Machine-learning estimates.

With ML-r2SCAN meta-GGA, we obtain for KLuBeS3 (Cm) an E_f of -1.78 eV atom⁻¹.
Calculations on W8Sb16O47S (P1) with ML-r2SCAN meta-GGA yield an E_f of -1.75 eV atom⁻¹.
With ML-r2SCAN+rVV10, we obtain for Mg2TeBr2 (R-3m) an E_f of -1.40 eV atom⁻¹.
Calculations on Ti2NiZn (P4/mmm) with ML-r2SCAN meta-GGA yield an E_f of -0.26 eV atom⁻¹.